Learned estimates of DFT results for known or invented materials (not first-principles results).

1. a-TiO2–Al2O3–La2O3 (62.1 mol% TiO2, 22.1 mol% Al2O3, 15.9 mol% La2O3): ML-r²SCAN+rVV10 (remark: a learned potential made the glass) formation energy -3.44 eV per atom
2. intermetallic PrScIn (Pnma): ML-DFT (r2SCAN) heat of formation -0.48 eV per atom
3. Al5P3Te3 (Pc): ML-hybrid DFT (HSE06) heat of formation -0.61 eV per atom
4. (21-30) intermetallic Ni3Ag3Sn surface (P63/m): ML-r²SCAN+rVV10 work function φ 4.43 eV
5. Ca47MgGe16O16 (I4/mmm): ML-hybrid DFT (HSE06) estimated band gap 0.41 eV
6. Fm-3m BaTe(100) on Fm-3m NaI(100): ML-r²SCAN+rVV10 with HSE06 band edges valence-band edge of BaTe above that of NaI 1.49 eV
7. CaLaInTeO8 (P321): ML-hybrid DFT (HSE06) estimated band gap 4.22 eV
8. Zn5SbP (P4/mmm): ML-DFT (r2SCAN) Drude plasma energy ħΩ_p 5.41 eV